Surrogate-model predictions

compound  case  functional  remark  result
monoclinic HfO2  Ni_i defect immediately neighbouring an extra Fe atom between lattice sites  surrogate HSE06  shallow levels aren't counted  location of ε(+1/0) above the valence band edge 3.55 eV
4H-SiC  nearest-neighbour configuration of the As-on-Si substitution and As on the C sublattice  estimated HSE06  -  E_B (neutral) 0.47 eV